Q: What does ML-r²SCAN+D4 give for Ti4Sn3BiS5 (space group R3m)?
A: The formation energy is -1.04 eV atom⁻¹.

Task: estimate the ML-HSE06 result for a rubidium monovacancy in RbCaSiO3(OH) (space group P21) (remark: further charges may be stable).
Answer: (0/−) thermodynamic transition level above the valence band edge 0.88 eV